Estimates, from a fitted model

Columns: ML-estimated E_g [electron-volts]; ML-estimated bulk modulus [GPa]; ML-estimated volume per atom [Å³ per atom]
Mn0.58Zn0.42SiN2: 3.7 196 10.7
K2HgSe2: 2.4 19.9 32
Lu0.63Dy0.37VO4: 3.6 138 13.1
ZrVO3.94S0.06 (P2/c): 1.7 204 10.7
Y2V2AsO9: 2.6 147 12.2
Zn3AsN: 0.8 100 14.7
Be0.63Zn0.37O: 6.0 180 8.5
SrSeSO: 2.2 37.0 22
Bi1.92Y0.08S3 (Pnma): 1.2 38.7 25
BaS6GeW: 2.2 31.6 25
BaSc2Se4: 1.7 58 26
BaZr0.79Ti0.21O3: 3.7 151 14.3
Rh0.252Ir0.58Co0.108Se2: 0.53 109 18.9
Zn2Sn0.89Bi0.11Se3 (Cc): 1.6 38.9 25
Ga1.62Sb0.38Se0.3: 0.72 49.4 23
La2GaN3: 2.3 125 15.6
Sr0.98Eu0.02Al12O19: 7.5 213 9.3
La2MnSiGeO8: 3.8 125 13.3
Rb0.4K1.6VAgS4: 1.8 20.3 27
TiPbO4 (I4_1/amd): 2.6 167 12.5
Pb0.1Mg2.9In2S6: 3.1 58 22
BaCu2GeS3.2O0.8: 2.6 68 20
Mo0.69W0.31S0.3Se1.7: 1.6 49.0 19.9
In0.22Ga0.78N: 2.6 176 12.3